Estimates, from a fitted model

Columns: ML-estimated highest optical mode frequency [cm⁻¹]; ML-estimated coefficient of thermal conductivity [W/(m K)]; ML-estimated elastic modulus [GPa]; ML-estimated Debye temperature Θ_D [K]; ML-estimated bulk modulus [GPa]
CrO6RhTe is 789 12.4 260 550 200
GdO12Re3 is 1015 2.42 56 250 46
AgCeSi is 299 2.36 100 270 76
VBMoO7 is 1301 2.78 62 370 35
Cu3Mg2Se2V is 319 1.90 100 290 80
AgH9C2SBr4O3 is 3111 0.65 14 180 12
LaRhZr3 is 207 3.88 68 200 77
CuF2Li is 510 2.03 67 390 63
Ba4Cu4O16W3 is 887 2.01 100 300 80
GdTi3SbO10 is 827 2.48 200 530 180
Br2GaS2Sb [No. 14] is 396 0.92 26 170 17
AlAs0.07Sb0.93 is 343 22.7 77 300 58
K2Ta1.96Bi0.04O3F6 is 947 1.21 54 250 40
As3Cs2NaO9 is 966 1.38 46 270 33
YVWO7 is 1028 2.61 90 340 67
K3NbSe8 is 304 0.82 26 170 20
AlO3Zr4 is 513 8.6 220 460 180
Si0.9In0.1 [No. 227] is 502 17.1 130 460 90
NdSc3Sn2B4O16 is 1233 4.15 180 570 170
PGaSb0.2Mo0.8O7 is 1253 2.82 72 370 39
B5Cl21Y2 is 825 1.33 14 180 11
HfO3 is 985 6.4 200 430 160
SeF is 465 1.65 16 150 11
AgF6Rb2Sc is 532 1.14 52 270 48